Machine-learning estimates for materials that may not exist (not simulated directly)

With ML-r²SCAN, we obtain for YSF (No. 129) an effective mass of electrons of 0.41 mₑ.

With ML-r²SCAN+rVV10, we obtain for Cu$_3$Ag$_2$F$_{10}$ (No. 1) an effective mass of electrons of 5.3 mₑ.

Calculations on Ti$_2$ScO$_4$N (No. 199) with ML-r²SCAN yield an effective mass of electrons of 1.77 mₑ.

Calculations on Ca$_2$Si$_2$Sb$_3$As$_3$P$_2$ (No. 11) with ML-r²SCAN+rVV10 yield an effective mass of electrons of 0.32 mₑ.

Calculations on Cu2MnTi2O8 (Pmn21) with ML-r²SCAN+U yield an effective mass of electrons of 4.0 mₑ.

Calculations on Al$_4$Ca$_3$O$_9$ (No. 2) with ML-r²SCAN yield an effective mass of electrons of 0.46 mₑ.

With ML-r²SCAN+rVV10, we obtain for SnMg$_2$S$_4$ (No. 227) an effective mass of electrons of 0.221 mₑ.

Calculations on YGaO3 (R-3) with ML-r²SCAN yield an effective mass of electrons of 0.40 mₑ.